Estimates from a network trained on simulations for possibly hypothetical materials (not first-principles results).

trigonal Sr3Te2S [P-3m1] by ML-r2SCAN+rVV10 => shear modulus 26.7 GPa
ScAsSe [P4/nmm], (110) surface by ML-r2SCAN+rVV10 => WF 4.69 eV
MgAl2O4 [Pnma], F on O's site by ML-r2SCAN with HSE06 band edges (remark: further charges may be stable) => (1+/0) thermodynamic transition level above the valence band edge 6.82 eV
Ti2VN3 [P-62m] by ML-r2SCAN => E_f -1.67 eV atom⁻¹
trigonal MgBr2(0001) grown on orthorhombic Sr2SnS4(010) by ML-r2SCAN+rVV10 (remark: this method failed a lab check) => work of separation 0.22 J m⁻²
AlAs/AlAs0.875Sb0.125 on InSb(001) by ML-HSE06 with spin–orbit coupling (remark: this method failed a lab check) => CBM of AlAs0.875Sb0.125 relative to AlAs 0.05 eV
cubic NiCr [Pm-3m], neutral nickel-site vacancy (VNi), Ni-rich conditions by ML-r2SCAN => ΔE_f 1.78 eV
Mo3Fe–Al2O3 interface by ML-r2SCAN (remark: a learned potential made the glass; this method failed a lab check) => WF_eff 4.01 eV
monoclinic TaMoTeSe3 [Pm] by ML-HSE06 => predicted VBM–CBM gap 0.00 eV
CuZn(110)/ZrO2-ended BaZrO3(001) interface by ML-r2SCAN+rVV10 with HSE06 band edges => n-type SBH 1.75 eV
triclinic Zn3FeSi4Bi8O24 [P1] by ML-r2SCAN+U and HSE06 => clamped-ion dielectric permittivity ε(∞) 4.32
hexagonal Na6MnS4 [P6_3mc] by ML-HSE06 => clamped-ion dielectric permittivity ε(∞) 3.55
BiCrGeO5 [P-1] by ML-r2SCAN+U => E_f -1.90 eV atom⁻¹
Sc2Cu2As3O [P6/mmm] by ML-r2SCAN => bulk modulus B_0 105 GPa
cubic ZrFe2 [Fd-3m] by ML-r2SCAN => ω_p 3.79 eV
rhombohedral Ba2LaSbO6 [R-3] by ML-HSE06 => clamped-ion dielectric permittivity ε(∞) 3.80
Ce(111)/Sc2Si2O7(110) interface by ML-r2SCAN+rVV10 with HSE06 band edges => n-type SBH 1.27 eV
orthorhombic Sr2ZnP2 [Ibam] by ML-r2SCAN => E_f -1.11 eV atom⁻¹
Os3RhB4 [R3] by ML-r2SCAN => shear modulus 118 GPa
monoclinic YGeO3 [C2/c] by ML-r2SCAN => bulk modulus B_0 105 GPa
orthorhombic Ba3Sc2P4 [Pnma] by ML-HSEsol => clamped-ion dielectric permittivity ε(∞) 7.41
monoclinic Mo2RhB2 [C2/m], interstitial boron (B_i) diffusion, path: the easiest by ML-r2SCAN on a learned potential's paths => migration energy 1.46 eV
KLaCuTeO6 [P21/m] by ML-HSE06 => E_f -1.81 eV atom⁻¹
cubic ruthenium monosilicide [P2_13], hydrogen interstitial defect (H_i) by an ML model of the study of a defect (r2SCAN, against HSE06's band edges) (remark: further charges may be stable) => E_form (mid-gap Fermi level, growth conditions favoring the defect) 1.54 eV